Predictions of a model fitted to DFT for possibly hypothetical materials (not simulated directly)

compound & functional & remark & Young's modulus [GPa] \\
\hline
amorphous Zn$_{22.4}$Si$_{15.4}$K$_{6.1}$O$_{56.1}$ & ML-r2SCAN+rVV10 & a learned potential made the glass & 59 \\
amorphous indium-germanium (14 at.% In and 86 at.% Ge) & ML-r2SCAN+rVV10 & a learned potential made the glass & 72 \\
amorphous Ni77N17H6 at 2.469 g/cm³ & ML-r2SCAN+rVV10 & a learned potential made the glass & 163 \\
amorphous La$_{20.6}$Hf$_{11.8}$Ti$_{4.4}$O$_{63.2}$ & ML-r2SCAN+rVV10 & a learned potential made the glass & 98 \\
amorphous indium-germanium-selenium (13 at.% In, 35 at.% Ge and 52 at.% Se) & ML-r2SCAN+rVV10 & a learned potential made the glass & 32 \\
amorphous Nb$_{23.4}$Zn$_{4.5}$Mg$_{4.5}$O$_{67.5}$ & ML-r2SCAN+rVV10 & a learned potential made the glass & 78 \\
amorphous Hf49Fe24Y15W12 oxynitride with 33% N & ML-r2SCAN+rVV10 & a learned potential made the glass & 129 \\
amorphous Ti$_{20.3}$Al$_{8.5}$Nb$_{5.1}$O$_{66.1}$ & ML-r2SCAN+rVV10 & a learned potential made the glass & 124 \\
amorphous Ta$_{11.6}$Te$_{10.7}$Zr$_{9.1}$O$_{68.6}$ & ML-r2SCAN+rVV10 & a learned potential made the glass & 77 \\
amorphous Si$_{20.6}$Ti$_{9.8}$Sr$_{4.5}$O$_{65.2}$ & ML-r2SCAN+rVV10 & a learned potential made the glass & 68 \\
amorphous germanium-tellurium-selenium (46 at.% Ge, 46 at.% Te and 8 at.% Se) & ML-r2SCAN+rVV10 & a learned potential made the glass & 28 \\
amorphous Ag50Te39Ga11 & ML-r2SCAN+rVV10 & a learned potential made the glass & 38 \\
amorphous arsenic-antimony-tellurium-sulfur (17 at.% As, 11 at.% Sb, 42 at.% Te and 30 at.% S) & ML-r2SCAN+rVV10 & a learned potential made the glass & 19 \\
amorphous Zn$_{13.7}$Sn$_{12.1}$In$_{8.9}$Al$_{5.6}$O$_{59.7}$ & ML-r2SCAN+rVV10 & a learned potential made the glass & 115 \\
amorphous silver-tellurium-sulfur (5 at.% Ag, 50 at.% Te and 45 at.% S) & ML-r2SCAN+rVV10 & a learned potential made the glass & 19 \\
amorphous aluminum-hydrogen (62 at.% Al and 38 at.% H, density 2.067 g/cm³) & ML-r2SCAN+rVV10 & a learned potential made the glass & 85 \\